Learned estimates of DFT results for known or invented materials.

| Formula | Symmetry | Case | Method | Remark | Result |
|---|---|---|---|---|---|
| N1 Te3 Y3 | P21/c | - | ML-r2SCAN and r2SCAN+rVV10 | - | εs 18 |
| amorphous Hf0.8Ti0.2O2 on InGaAs2 | - | - | ML-r2SCAN with hybrid band edges | a learned potential made the glass; this method failed a lab check | Ec(Hf0.8Ti0.2O2) - Ec(InGaAs2) 2.3 eV |
| ML antimony telluride/hafnium(10-10) | - | - | ML-r2SCAN+rVV10 | - | unrelaxed work of separation W_sep 4.4 J m⁻² |
| Ga4 S7 Sn1 | Pc | nitrogen dopant on a sulfur site | ML-r2SCAN with HSE06 band edges | further charges may be stable | (0/−1) charge transition level above the VBM 0.7 eV |
| B12 Mg1 Te2 | F-43m | - | ML-DFT (r2SCAN) | - | shear modulus μ 120 GPa |
| Al2 Au1 Hf3 Pd1 Pt1 Sb1 | P3m1 | - | ML-DFT (r2SCAN) | without LO-TO splitting | maximum zone-center phonon frequency (no LO-TO splitting) 306 cm⁻¹ |
| amorphous Ni76Ge24 oxide | - | - | ML-DFT (r2SCAN) | a learned potential made the glass | ε(0) 11 |
| AuBi3 | Pmma | - | ML-r2SCAN+rVV10 | - | E_f 0.0 eV atom⁻¹ |
| Cd3 Mg1 Se4 | P-43m | copper dopant on a cadmium site | ML-r2SCAN+rVV10 with HSE06 band edges | further charges may be stable | (+1/0) charge transition level above the VBM 0.2 eV |
| Hf2 N3 Ti3 | Immm | - | ML-DFT (r2SCAN) | - | shear modulus μ 119 GPa |
| Ca4 F2 Sb3 Sr2 | I4/mmm | - | ML-r2SCAN+rVV10 | without LO-TO splitting | maximum zone-center phonon frequency (no LO-TO splitting) 289 cm⁻¹ |
| monolayer MoSSe (Se side down) on Ni(111) | - | - | ML-r2SCAN+rVV10 with HSE06 band edges | this method failed a lab check | n-type SBH 0.9 eV |
| F6 K2 Se1 | P4/mnc | - | ML-r2SCAN+rVV10 | - | valence-band hole effective mass 7 m_e |
| Hf3MnCuO8 | C2/c | - | ML-r2SCAN+U and HSE06 | - | εs 19 |
| Dy3 Se7 Y2 | C2/m | - | ML-DFT (r2SCAN) | - | plasma energy ħω_p 2.2 eV |
| (112)-oriented La2 Nb1 O5 surface | I4/m | from the bulk band edges | ML-DFT (r2SCAN) | - | E_vac − E_VBM 4.9 eV |